Rough figures, taken from calculations and perturbed at random

[approximate HSE06] monoclinic HfO2 (P21/c), Mg on Hf's site next to Mg on Hf's site (remark: the host may rearrange around Mg_Hf–Mg_Hf(-1)): stabilization energy of the pair in Mg_Hf(-1) + Mg_Hf(0) → Mg_Hf–Mg_Hf(-1) = 1.66 eV